Surrogate-model predictions

surrogate r2SCAN+rVV10 predicts that F-43m AlAs(110) on I4/mmm Sr3Ti2O7(001) has a work of separation of 1.1 J/m².

surrogate r2SCAN+rVV10 predicts that the molybdenum disilicide (001)/barium hexafluoronickelate(IV) (10-10) interface (remark: this method failed a lab check: work of separation) has a work of separation of 2.9 J/m².